Crystal	Symmetry	Theory	Result
Y4MnBiTePd7	C2/c	ML-DFT-r2SCAN	highest plasma frequency ω$_{p}$ in any direction 2.98 eV
PrNb$_{3}$O$_{9}$	P2$_{1}$/m, #11	ML-DFT-r2SCAN	κ$_{L}$,min 1.39 W/(m K)